Estimates, from a fitted model

# ML-estimated bandgap [electron volts]; ML-estimated ε_∞
Tl₄Ge₅Sb₈Se₂₄, 1.2 11
KAlSe2, 3.5 4.1
Ba₂NaMg₂Sb₃, 0.8 9
AlS, 2.6 5.9
Ge₀.₉₇Si₀.₀₃O₂, 4.9 3.1
GaP₀.₂₃Sb₀.₇₇, 0.9 13
Mg₀.₀₅Sc₀.₉₅N, 1.3 9
Ca₄Sb₂Cl₃, 1.6 5.8
BaTlI₃, 3.2 4.5
Dy(GaS₂)₃, 2.8 5.9
Si0.95Pd0.05, 0.68 15
Al₂BP₃O₁₂, 8.3 2.4
KV₃O₈ (P2₁/m, #11), 2.2 4.5
Cu₀.₃₈Zn₂.₆₂InS₄, 2.4 5.5
InAs₀.₈₃Sb₀.₁₇, 0.23 13
LaCo₃B₄O₁₂, 2.9 4.1
CuIn₀.₂₇Ga₀.₇₃S₁.₈₆Se₀.₁₄, 2.0 6.6
CsTaSe₃, 0.74 7.3
Ho₂TiO₅, 3.9 4.0
CsCuPSe₃, 1.9 5.5
Tl0.2Ag0.8AlSe2, 2.2 6.0
Sn₀.₇₄V₀.₂₆S₂, 1.2 8.0
Cs₄BiS₇P₃, 2.1 4.5
Al₀.₇₉Ga₁.₂₁O₃ (C2/m, #12), 5.5 3.3